Q: What does an ML model of a learned potential give for amorphous Sb11Ga26Se51Te12?
A: The dens. is 4.92 g/cm^3.

Q: What does an ML model of a learned potential give for melt-quenched amorphous Ga0.09Ge0.52Te0.1Se0.29?
A: The dens. is 4.87 g/cm^3.

Task: estimate the ML model of a learned potential result for amorphous Si47La46Y7 oxynitride with 37% N.
Answer: dens. 4.90 g/cm^3

Q: What does an ML model of a learned potential give for melt-quenched amorphous Al0.83Si0.13Sc0.04O1.565?
A: The dens. is 2.87 g/cm^3.